Neural-network predictions for real and hypothetical materials (not first-principles results):

ML-r²SCAN+rVV10 with HSE06 band edges predicts that P-3m1 MgAl2C2(0001) on R-3c GaF3(0001) has a valence band offset ΔE_v (positive if lower in GaF₃) of 6.05 eV.

ML-r2SCAN meta-GGA gives monoclinic Sn₄YRbGe₂Se₉ (space group Cc) a clamped-ion permittivity ε_∞ computed with the r2SCAN functional of 9.7.

ML-HSE06 hybrid DFT gives rhombohedral Na₂CN₂ (space group R-3m) a clamped-ion dielectric permittivity ε(∞) of 2.55.

ML-RPBE gives tetragonal intermetallic Sm₃Y₂Pt₂Pb(101) (space group P-42m) an E_ads(H) from RPBE of -0.77 eV.

ML-r2SCAN meta-GGA gives tetragonal barium gallium oxide (Ba₆Ga₂O₉) (space group I4/m) a ΔE_f of -2.68 eV/atom.

ML-r2SCAN meta-GGA predicts that tetragonal silver palladium niobium oxide (AgPdNbO₄) (space group I4/mmm) has an estimated bandgap energy of 0.06 eV.

ML-r²SCAN+U and HSE06 gives monoclinic Mn₃GeS₂F₆ (space group C2) a static k value of 10.4.

ML-r²SCAN+rVV10 with HSE06 band edges predicts that F-43m BN(111)B on R-3m CaGa2As2(10-14) has a valence band offset ΔE_v (positive if lower in CaGa₂As₂) of -3.10 eV.

ML-r2SCAN meta-GGA predicts that the (301) facet of tetragonal magnesium gallium iron oxide (Mg₇Ga₂Fe₆O₁₈) (space group I4mm) has an electron work function of 3.91 eV.

ML-HSE06 hybrid DFT gives MgCdSi2P4 (space group I-4) a ΔE_f of -0.39 eV/atom.

ML-r²SCAN+D4 predicts that the (100) surface of Hg2Te (space group Cmcm) has a surface formation energy of 0.26 J m-2.

ML-r2SCAN meta-GGA gives Sn3Hf on amorphous ZrO2 (remark: a learned potential made the glass; this method failed a lab check) an effective work function of 3.99 eV.

ML-r2SCAN meta-GGA predicts that Cs2NaLiMgCdH8 (space group P21/m) has a modulus of elasticity in shear of 11.1 GPa.

ML-r²SCAN+rVV10 predicts that the (130) facet of orthorhombic iron manganese beryllium telluride (FeMnBeTe₃) (space group C222₁) has a VBM depth below vacuum of 5.13 eV.

ML-r2SCAN meta-GGA predicts that a pair of Ni_Ca and Ca_Ni antisite defects in orthorhombic calcium nickel germanide (Ca₂NiGe₆) (space group Pbam) (charge: 0) has a formation energy of a pair of neighbouring anti-site defects of 2.38 eV.

ML-r²SCAN+rVV10 predicts that triclinic Ga₂CdTeSe₃ (space group P1) (for T = 300 K) has an isotope-pure lattice thermal conductivity (LTC) of 4.3 W/(m K).